Estimates, from a fitted model

Columns: ML-estimated band gap [electron volts]; ML-estimated static relative permittivity
GdNaTe2: 2.13, 14.8
Gd2MgSe4: 2.48, 13.1
TlNbSe2O7: 3.64, 32.5
CuBSe0.06S1.94: 3.49, 8.5
Co0.8Zn0.2MgO2: 3.27, 12.4
AlCrBi2O6: 2.31, 44.7
SnH5CCl2.74Br0.26N2: 3.27, 7.1
RbY0.7Al0.3Se2: 2.71, 9.8
Lu0.1Pr0.9VO4: 3.35, 11.9
Dy2InNbO7: 3.92, 27.7
ordered PtSe0.25S0.75 (P-4m2, No. 115): 0.95, 13.3
Cs2Nb0.97V0.03CuSe4: 2.06, 7.8
RbScSn2S6: 2.01, 12.7
BaNi0.05Fe0.95O2 (P4/mmm, No. 123): 1.78, 17.7
Cs5MgSb3Cl16: 3.04, 10.3
Cd2GeSiP4 (I-4, No. 82): 2.08, 12.5